Surrogate-model predictions

Hf0.5Zr0.5O2 in hafnia's polar orthorhombic form, with Hf and Zr in alternate (001) planes, nearest-neighbour configuration of the Li_i defect and F occupying one O site
functional: estimated HSE06
complex binding energy, F_O(-1) + Li_i(-1) → F_O–Li_i(-2): 0.72 eV

wurtzite AlN (space group P63mc), nearest-neighbor pair of Sn substituting for Al and Fe in place of one Al atom
functional: ML-predicted HSE06
pair binding energy (Fe_Al(-1) + Sn_Al(-1) → Fe_Al–Sn_Al(-2)): -0.11 eV

monoclinic ZrO2 (space group P21/c), vacancy left by a missing O atom with one Si atom in place of a host O atom as its nearest neighbour
functional: surrogate HSE06
complex binding energy for total charge +8: -1.59 eV